ML estimates

Formula  Symmetry  Method  Imaginary part of the dielectric constant due to interband transitions at 1 eV
IrPdAl2  Fm-3m  ML-DFT-r2SCAN  18.1